Machine-learning estimates, not calculations

At the ML-hybrid DFT (HSE06) level, the arsenic–ruthenium complex (As_Si–Ru_Si) in 4H-silicon carbide shows an E_b (As_Si⁺ + Ru_Si⁻ + e⁻ -> (As_Si–Ru_Si)⁻, isolated defects minus complex) of 0.52 eV.
At the ML-predicted hybrid DFT (HSE06) level, arsenic diffusing interstitially in monoclinic alumina (Al2O3) (C2/m, No. 12) (θ-phase, q = +3) shows a migration barrier of 1.14 eV.
At the ML-hybrid DFT (HSE06) level, platinum diffusing interstitially in cubic indium oxide (In2O3) (Ia-3, No. 206) (bixbyite, q = 0) shows a migration barrier of 1.4 eV.
According to surrogate hybrid DFT (HSE06), the bromine–sulfur complex (Br_N–S_N) in aluminum nitride (AlN) has an E_b (Br_N⁰ + S_N⁺ -> (Br_N–S_N)⁺, isolated defects minus complex) of 0.12 eV.
According to surrogate hybrid DFT (HSE06), the indium–potassium complex (In_Hf–K_i) in monoclinic hafnium oxide (P21/c, No. 14) has an E_b (In_Hf⁰ + K_i⁺ -> (In_Hf–K_i)⁺, isolated defects minus complex) of 0.32 eV.
At the ML-hybrid DFT (HSE06) level, a tin dopant on a germanium site next to a vanadium interstitial defect in zinc-blende Si0.5Ge0.5 (compositionally ordered alloy) shows an E_b (Sn_Ge⁰ + vanadium_i⁺ -> (Sn_Ge–vanadium_i)⁺, isolated defects minus complex) of 0.2 eV.
According to estimated hybrid DFT (HSE06), the boron–oxygen complex (B_Mg–O_i) in magnesium oxide (MgO) has an E_b (neutral pair from neutral constituents, isolated defects minus complex) of 2.94 eV.
At the ML-hybrid DFT (HSE06) level, the bromine–lithium complex (Br_N–Li_i) in gallium nitride (GaN) (remark: shallow levels aren't counted) shows a charge-state transition level (+/3+) referenced to the VBM of 2.42 eV.
According to estimated hybrid DFT (HSE06), the calcium–tungsten complex (Ca_Hf–W_Hf) in monoclinic ordered Hf0.5Zr0.5O2 (Pc, No. 7) (compositionally ordered alloy) (remark: shallow levels aren't counted) has a charge-state transition level (5-/3-) referenced to the VBM of 5.26 eV.
According to estimated hybrid DFT (HSE06), the arsenic–fluorine complex (As_S–F_i) in 2H-molybdenum disulfide (P63/mmc, No. 194) (remark: shallow levels aren't counted) has a charge-state transition level (2-/-) under the CBM of 0.62 eV.
According to estimated hybrid DFT (HSE06), the molybdenum–vacancy complex (Mo_Al–V_La) in rhombohedral lanthanum aluminate has an E_b (Mo_Al³⁺ + V_La³⁻ -> (Mo_Al–V_La)⁰, isolated defects minus complex) of 1.79 eV.
According to estimated hybrid DFT (HSE06), the carbon–vacancy complex (C_Se–V_Zn) in zinc selenide (ZnSe) has an E_b (Fermi level at the valence band maximum, isolated defects minus complex) of 2.39 eV.
According to ML-predicted DFT (r2SCAN), Pt migration by the interstitial mechanism in WSe2 (P63/mmc) (bulk 2H, charge +1) has a migration barrier of 1.03 eV.
According to ML-hybrid DFT (HSE06), P on Si's site next to Zr on Si's site in Si2N2O (Cmc21) (remark: shallow levels aren't counted) has a charge-state transition level (-/+) referenced to the VBM of 4.35 eV.
According to surrogate hybrid DFT (HSE06), the indium–cobalt complex (In_Zr–Co_i) in monoclinic zirconia (P21/c, No. 14) has an E_b (In_Zr⁻ + Co_i⁰ -> (In_Zr–Co_i)⁻, isolated defects minus complex) of 0.3 eV.
According to ML-estimated hybrid DFT (HSE06), the titanium–nickel complex (Ti_Ga–Ni_i) in beta-gallium oxide (C2/m, No. 12) has an E_b (Fermi level in the middle of the gap, isolated defects minus complex) of -0.86 eV.